Estimated by a model fitted to DFT

2H-aluminum nitride, interstitial C paired with interstitial vanadium by ML-predicted HSE06 -> pairing energy (energy cost of separating the pair) for C$_{i}^{2+}$ + vanadium$_{i}^{3+}$ → (C$_{i}$–vanadium$_{i}$)$^{5+}$ -2.33 eV
zinc-blende GaAs, complex of one Nb atom in place of a host Ga atom and a vacancy left by a missing As atom at nearest-neighbour separation by ML-estimated HSE06 (remark: shallow levels aren't counted) -> energy of the +2/+1 transition above the valence band top 0.2 eV
polar orthorhombic HfO2, Cu interstitial beside an As atom occupying a Hf site by surrogate HSE06 (remark: shallow levels aren't counted) -> transition level above valence band (+3/+2) 2.07 eV
bixbyite In2O3 (Ia-3), one N atom in an interstitial position immediately neighbouring Ba at a site normally held by In by ML-HSE06 -> binding energy when E_F lies at the host's own trapped hole's level 0.68 eV
beta-Ga2O3 (C2/m), Li_i-O_i pair by ML-estimated HSE06 -> binding energy (Fermi level at the host's own trapped hole's level) -0.18 eV
4H-SiC, Ga on Si's site next to interstitial Na by ML-HSE06 -> binding energy for Ga_Si(-1) + Na_i(+1) → Ga_Si–Na_i(0) 0.67 eV
α-quartz SiO2, Li_Si-Sc_Si complex by ML-HSE06 -> binding energy (positive if they attract) (Fermi level at the valence band's top) 2.27 eV
h-BN (P63/mmc), interstitial C next to interstitial vanadium (V, which isn't a vacancy) by surrogate HSE06 -> complex binding energy ((C$_{i}$-vanadium$_{i}$)$^{+2}$ from C$_{i}^{0}$ + vanadium$_{i}^{+2}$, positive if bound) 1.66 eV
α-CaF2, Na atom at an interstitial site beside a W_Ca substitution by surrogate HSE06 (remark: shallow levels aren't counted) -> +1/0 level, VBM-referenced 7.48 eV
monoclinic ZrO2, N_int in the +5 charge state by ML-r2SCAN -> kinetic barrier to long-range diffusion 1.52 eV
cubic BAs (F-43m), Fe_B-S_As pair by ML-estimated HSE06 -> fixed-charge binding energy (q = +2) 0.09 eV
zinc-blende GaSb, P_Ga substitutional defect and In at a site normally held by Ga side by side by surrogate HSE06 -> complex binding energy, In_Ga(0) + P_Ga(0) → In_Ga–P_Ga(0) 0.16 eV
alpha-Al2O3 (R-3c), complex of substitutional Fe on the Al site and N at a site normally held by O at nearest-neighbour separation by estimated HSE06 -> binding energy, neutral complex from neutral partners 0.58 eV
zinc-blende ZnS, interstitial Fe beside an Y_Zn substitution by estimated HSE06 -> binding energy (positive if they attract) (Y_Zn(-1) + Fe_i(0) → Y_Zn–Fe_i(-1)) 0.54 eV
MgO (Fm-3m), Hf on Mg's site next to Hf on Mg's site by ML-HSE06 -> binding energy (positive if they attract) (Hf_Mg(0) + Hf_Mg(0) → Hf_Mg–Hf_Mg(0)) 0.87 eV
germanium, C atom occupying a Ge site next to a Sb atom occupying a Ge site by surrogate HSE06 (remark: shallow levels aren't counted) -> ε(0/-1) referenced to the valence band edge 0.67 eV
rutile GeO2 (P42/mnm), Co_i-Fe_i pair by surrogate HSE06 (remark: shallow levels aren't counted) -> ε(+3/+2) − E_V 1.99 eV
wurtzite ZnO, complex of Nb substituting for Zn and a Be_i interstitial by ML-estimated HSE06 (remark: shallow levels aren't counted) -> ε(+5/+4) above the valence band maximum 0.95 eV
TiO2, +2 state of Fe_int, rutile by surrogate HSE06 -> activation energy for migration 1.22 eV
hexagonal La2O3 (P-3m1), substitutional Li on the La sublattice next to a Co_i interstitial by surrogate HSE06 -> binding energy, neutral complex from neutral partners 5.53 eV
ZrSiO4 (I41/amd), extra, interstitial Co atom beside K substituting for Si by estimated HSE06 -> pair binding energy at total charge -2 1.84 eV
bixbyite Sc2O3, Cl_i-H_i pair by estimated HSE06 -> binding energy (positive if they attract) (between neutral defects) 2.41 eV
HfZrO4 (Pc), P_O-Sr_Hf pair, an ordered alloy by surrogate HSE06 -> neutral complex dissociation energy 3.99 eV
bixbyite Y2O3, Si on O's site next to interstitial C by ML-estimated HSE06 (remark: shallow levels aren't counted) -> CBM-referenced depth of ε(+6/+5) 4.23 eV